Neural-network predictions

[ML-r2SCAN + spin-orbit coupling] HfSrBa4S7 (P2/m): spin-splitting parameter α of the conduction band = 0.0000 eV Å